| formula | symmetry | method | result |
|---|---|---|---|
| AlNb4 | I4/m | ML-r²SCAN | ρλ 10 ×10⁻¹⁶ Ω m² |
| PtCo2Fe2InNb3 | Cmcm | ML-r²SCAN | daylight transmission at 10 nm thickness 16 % |
| Co2AlNaK6O9 | P-1 | ML-r2SCAN + SOC | spin-splitting coefficient αCB 0.000 eV Å |
| Rh6Zn2Zr3MgLa5 | Pmma | ML-r²SCAN | universal anisotropy index A^U 0.6 |